ML-DFT (PBEsol) predicts that MnCoRu$_6$ in Pmm2, No. 25 has a bulk resistivity at room temperature of 34.9 micro-ohm cm.
ML-r2SCAN with HSE06 band edges predicts that a film of PdTe$_2$ on 4H-SiC(000-1) (remark: this method failed a lab check) has a Schottky barrier Φ$_n$ of 1.53 eV.
ML-HSE06 hybrid DFT predicts that K$_2$WO$_3$S in C2/m, No. 12 has an estimated band gap E$_g$ of 4.63 eV.
ML-r2SCAN meta-GGA predicts that Ti2Si3Sn3Se8S8 in Pna21 (temperature: 300) has an isotope-pure κ$_{ph}$ at T = 300 K, averaged over directions (BTE, r2SCAN) of 1.00 W/mK.
ML-HSE06 with spin–orbit coupling predicts that In0.25Ga0.75As0.6875Sb0.3125/In0.5Al0.5P on GaAs(110) (remark: this method failed a lab check) has a conduction-band edge of In$_{0.5}$Al$_{0.5}$P above that of In$_{0.25}$Ga$_{0.75}$As$_{0.6875}$Sb$_{0.3125}$ of 0.23 eV.
ML-r2SCAN+rVV10 predicts that Na4Sr15SnSeO17 in P43212 has a ΔE$_f$ of -2.65 eV per atom.
ML-r2SCAN+rVV10 predicts that the K$_3$SnCl$_7$(010) surface in Cm, No. 8 has a surface formation energy of 0.21 J m-2.
ML-r2SCAN+rVV10 with HSE06 band edges gives Pm-3m Sr3SnO(100) on I4/mmm Ba2ZrS4(001) (remark: this method failed a lab check) a Schottky barrier Φ$_n$ of -0.79 eV.
ML-G0W0 with spin-orbit coupling gives AgHg$_2$InS$_4$ in I-42m, No. 121 an estimated band gap E$_g$ of 0.76 eV.
ML-r2SCAN meta-GGA predicts that amorphous Hf38Ta33Al17Zr12 oxide (remark: a learned potential made the glass) has a DC dielectric constant of 17.6.
ML-HSE06 hybrid DFT predicts that Li$_3$Ba$_2$PaS$_6$ in C2/m, No. 12 has an estimated band gap E$_g$ of 3.15 eV.
ML-r2SCAN meta-GGA predicts that Zr5Fe11 in Pn-3m has a ΔE$_f$ of -0.11 eV per atom.
ML-r2SCAN meta-GGA gives Cu$_3$P$_8$S$_6$Cl$_3$ in Pnma, No. 62 an electron band mass of 3.8 mₑ.
ML-HSE06 hybrid DFT predicts that a Se-site vacancy (VSe) in Li$_2$In$_2$TeSe$_3$ in C2, No. 5 (remark: further charges may be stable) has an acceptor ionization energy (0/−) of 2.30 eV.
ML-HSE06 hybrid DFT predicts that the TaYO$_4$(101) surface in I4$_1$/amd, No. 141 (from the bulk band edges) has an ionisation energy of 6.60 eV.
ML-r2SCAN meta-GGA gives the O–S exchange defect in Nd$_2$O$_2$S in P-3m1, No. 164 (charge: 0) an energy cost of swapping two nearby atoms of 3.39 eV.
ML-r2SCAN+rVV10 gives the Mg$_4$HgCd$_4$S$_9$(11-20) surface in P3m1, No. 156 an ionisation energy of 6.14 eV.
ML-HSE06 hybrid DFT gives ErNbO4 (erbium orthoniobate) in C2/m, #12 a clamped-ion dielectric permittivity ε(∞) of 3.79.
ML-r2SCAN meta-GGA predicts that La9Zr3Al3Si9Ni4 in C2/m has a bulk modulus K of 81 GPa.
ML-r2SCAN+rVV10 with HSE06 band edges gives the interface between Pt$_3$Sn(111) and LaScO$_3$(001) a Schottky barrier Φ$_n$ of 3.07 eV.
ML-r2SCAN meta-GGA gives Cs2Ba3SrI2O12 in P-3m1 an estimated band gap E$_g$ of 3.04 eV.
ML-r2SCAN meta-GGA predicts that the Ni$_7$B$_3$(10-10) surface in P6$_3$mc, No. 186 has a surface formation energy of 2.42 J m-2.
ML-r2SCAN+rVV10 gives a film of AuSn$_4$(001) on KTaO$_3$(110) (remark: this method failed a lab check) an ideal work of separation of 0.54 J m-2.
ML-r2SCAN+rVV10 predicts that a-B-C-H-Si (25 at.% C, 13 at.% H and 2 at.% Si, balance B, 2.004 g/cc) (remark: a learned potential made the glass) has an E$_{form}$ of 0.25 eV per atom.
ML-r2SCAN on a learned potential's paths predicts that $\mathrm{U_{i}}$ diffusion in Gd$_2$UHfO$_8$ in R-3m, No. 166 (ion charge: 2, path: the easiest) has a migration barrier of 1.72 eV.
ML-r2SCAN+rVV10 with HSE06 band edges gives a NdHg(100)/Ca$_2$ZnN$_2$(001) stack (remark: this method failed a lab check; 4f levels left out) a Schottky barrier Φ$_n$ of 0.43 eV.
ML-r2SCAN on a learned potential's paths gives Zn vacancy hopping in Nb$_4$Zn$_{11}$ in P-1, No. 2 (path: the easiest) a migration barrier of 0.55 eV.
ML-r2SCAN+rVV10 predicts that the Ge–Sn exchange defect in SnGe$_7$Se$_8$ in R3m, No. 160 (charge: 0) has an energy cost of swapping two nearby atoms of -0.05 eV.
ML-HSE06 hybrid DFT predicts that Am(OH)$_3$ in P6$_3$/m, No. 176 has an estimated band gap E$_g$ of 3.08 eV.
an ML model of a dielectric-dependent hybrid with spin–orbit coupling gives BiInO$_3$/PbTiO$_3$ grown on KTa$_{0.5}$Nb$_{0.5}$O$_3$(001) (remark: this method failed a lab check) a valence-band edge of BiInO$_3$ above that of PbTiO$_3$ of -0.30 eV.
ML-r2SCAN meta-GGA predicts that a-Al$_{0.54}$Ti$_{0.24}$Hf$_{0.22}$O$_{1.73}$ (remark: a learned potential made the glass) has a DC dielectric constant of 14.9.
ML-r2SCAN meta-GGA gives TaRh2Pt4 in C2/m a modulus of rigidity (G) of 109 GPa.